Machine-learning estimates, not calculations

## P-6m2 NbN(10-12)/Pmmn Ag3Sn(001) interface
estimated r2SCAN+rVV10 results
ideal work of separation (W_sep): 2.7 J/m2

## P4/ncc Sr3SiO5(101)/P6_3mc CdSe(10-10) interface
estimated r2SCAN+rVV10 results
ideal work of separation (W_sep): 0.9 J/m2

## I4_1md NbAs(103)/Pm-3m Ti3AlN(110) interface
estimated r2SCAN+rVV10 results
ideal work of separation (W_sep): 3.7 J/m2

## Pm-3m TmAu(100)/Fd-3m Si(100) interface
estimated r2SCAN+rVV10 results
remark: this method failed a lab check: work of separation
ideal work of separation (W_sep): 3 J/m2

## Pm-3m Pd3Sn(100)/Pa-3 MgSe2(100) interface
estimated r2SCAN+rVV10 results
remark: this method failed a lab check: work of separation
ideal work of separation (W_sep): 1.7 J/m2

## Pm-3m Pd3Sn(100)/P-3m1 HfTe2(0001) interface
estimated r2SCAN+rVV10 results
ideal work of separation (W_sep): 1.5 J/m2

## P6_3/mmc Mg(0001)/P4/mbm Nb3B2(100) interface
estimated r2SCAN+rVV10 results
ideal work of separation (W_sep): 2.4 J/m2

## Cmcm LaRh(010)/Immm V3B4(110) interface
estimated r2SCAN+rVV10 results
ideal work of separation (W_sep): 2.9 J/m2